## LaRu4Ge2 (P42/mnm)
ML-DFT-r2SCAN results
μ_0M_s: 0.054 T

## Sc5Bi2Ir2O9 (P4)
ML-DFT-r2SCAN results
μ_0M_s: 0.012 T

## Mn2CrRuO6 (R-3)
ML-r2SCAN+U results
μ_0M_s: 0.579 T

## RaCu2O3 (I41/amd)
ML-DFT-r2SCAN results
μ_0M_s: 0.000 T